Within ML-r²SCAN, Ti$_3$Ni$_2$Mo$_3$As$_4$Pd$_4$Rh$_2$ (Pm, no. 6) is found to have a formation energy of -0.5 eV/atom.

La$_2$PdPt$_{12}$ (Pm, no. 6) was studied in ML-r²SCAN, where its formation energy equals -0.6 eV/atom.